## Sr8Ta3RuO16 (space group I4/mmm)
ML-r²SCAN results
plasma frequency ωp: 1.76 eV

## triclinic Nb2V4W5 (space group P-1, no. 2)
ML-r²SCAN results
plasma frequency ωp: 5.48 eV

## triclinic ZrRh4Mn7 (space group P-1, no. 2)
ML-r²SCAN results
plasma frequency ωp: 2.01 eV

## trigonal SrZn42GaSn14Au8 (space group P-3m1, no. 164)
ML-r²SCAN results
plasma frequency ωp: 3.80 eV